Within ML-r2SCAN+rVV10 with HSE06 band edges, hexagonal La (0001) deposited on CdCl2 (0001) (remark: this method failed a lab check) is found to have an n-type SBH of 0.41 eV.

Within ML-r2SCAN+rVV10 with HSE06 band edges, I4/mmm TiAl3(101) on I-42d CuGaS2(110) (remark: this method failed a lab check) is found to have an n-type SBH of 0.85 eV.